# Surrogate-model predictions for possibly hypothetical materials

| Compound | Symmetry | Method | Specific surface energy [J/m2] |
|---|---|---|---|
| Ga$_3$PTe$_3$ (010) | Cc | ML-r2SCAN | 0.40 |